1. monoclinic Y2W2O9 (P21/c): ML-r²SCAN ion-clamped dielectric constant 4.62
2. orthorhombic InAlN2 (Pna21), H_{i} defect: ML-r2SCAN with HSE06 band edges (remark: further charges may be stable) charge-state transition level (+1/0) referenced to the VBM 2.73 eV
3. In(101) on OsO2(110) (rutile structure): ML-r2SCAN+rVV10 (remark: this method failed a lab check) separation work 1.97 J/m^2
4. Pr4O4(AsO4)Br (P42/m): ML-HSE (remark: 4f levels left out) predicted band-gap energy 5.27 eV
5. monoclinic ZnNiF5(11-1) surface (C2/c), from the bulk band edges: ML-r²SCAN ionization potential 9.03 eV
6. amorphous Al68Zr32 oxynitride with 30% N: ML-r2SCAN+rVV10 (remark: a learned potential made the glass) per-atom formation energy -2.73 eV per atom
7. amorphous Si45Sr31La24 oxide: ML-r²SCAN (remark: a learned potential made the glass) ΔE_form -3.29 eV per atom
8. α-PbO2-type magnesium fluoride(110) surface: ML-r2SCAN+rVV10 ionization potential 9.03 eV
9. monoclinic In15MoSe16S8 (Cm), temperature: 300: ML-r2SCAN+rVV10 isotope-pure κph at T = 300 K, averaged over directions (BTE, r2SCAN) 0.89 W/(m K)
10. Ba4Si9Ge3 (R-3m): ML-r²SCAN plasma frequency ωp 2.64 eV
11. V (110) coating on Y2Si2O7 (110) (thortveitite structure): ML-r2SCAN+rVV10 with HSE06 band edges φBn 1.69 eV
12. bilayer AgAlP2S6: ML-r2SCAN+rVV10 (remark: this method failed a lab check) work of adhesion (Wad) 0.250 J/m^2